Please note that all values here are machine-learned estimates of the indicated method's results, not actual calculations or measurements. Some random noise has been added.

Result for a monovacancy with one Ga substituted in its first shell in α-germanium with the Zn_i defect attached, estimated HSE06 level, trapping energy (energy released when the neutral cluster binds one more neutral interstitial): 4.5 eV.
If you need the relaxed interfacial work of separation for Sn(100)/V-terminated SrVO₃(001) with 2.7 carbon atoms per square nanometre between film and substrate (remark: this method has passed no lab check, and failed one on pairs that react), estimated r²SCAN+rVV10 gives about 0.74 J m-2.
For indium substituting for Si at the boundary between Si(111) and a film of YS (relaxed from COD 1539528) (remark: an idealized interface), estimated r2SCAN gives the energy of segregation (dopant at the optimal interface site minus dopant in the semiconductor) as -1.1 eV.
Estimated total binding energy (fully separated minus clustered, neutral charge states throughout) for a vacancy decorated with two In and one C on adjacent substitutional sites in diamond-cubic Ge (Fd-3m) (estimated HSE06): about 2.0 eV.
In the estimated HSE06 description of interstitial chlorine paired with interstitial fluorine (Cl(i)–F(i)) in Si-I, the binding energy (positive if they attract) (between neutral defects) is 0.7 eV.
For the E_bind (> 0 is attractive) for neutral defects for the bismuth–fluorine complex (Bi_Ge–F_i) in zinc-blende Si0.5Ge0.5 (ordered alloy), the estimated HSE06 value is 1.9 eV.
The entry for nitrogen on a host lattice site sitting between the PdGe film and the Ge(100) surface (remark: an idealized interface) records the estimated r2SCAN dopant segregation energy (positive if the dopant prefers the semiconductor interior to every interface site) as -1.6 eV.
For reference, the estimated r2SCAN segregation energy (final minus initial energy as the dopant leaves the semiconductor interior for the best interface site) for palladium at an interstitial site at the buried interface of Sc-covered SiGe(100) (remark: an idealized interface) is -1.0 eV.
At the estimated HSE06 level, the interstitial-to-cluster binding energy for interstitial aluminum trapped by a monovacancy with one P substituted in its first shell in diamond-cubic Ge (Fd-3m) (remark: all defects neutral) is about 5.6 eV.
The estimated HSE06 functional places the association energy for neutral pair from neutral constituents (isolated defects minus complex) for the Ca_{Ge}–O_{i} center in diamond-cubic Ge at about 1.9 eV.
With estimated r2SCAN, the interfacial dopant segregation energy for interstitial boron placed at the Au (fcc)-on-Si(111) interface (remark: an idealized interface) is about -2.4 eV.
We consider the complex formed by a substitutional Ag dopant and a substitutional O dopant (AgGe–OGe) in diamond-cubic Ge (Fd3̄m, cubic), for which the estimated HSE06 binding energy (positive if they attract) (between neutral defects) is 1.7 eV.
Estimated r²SCAN+rVV10 puts the relaxed adhesion energy (work per area to split the interface, minimized over which surface keeps the impurity) for Na(110)/rock salt-type TaN(001) with 11.3 atoms of aluminum per square nanometre between film and substrate (remark: this method has passed no lab check, and failed one on pairs that react) at 1.3 J m-2.
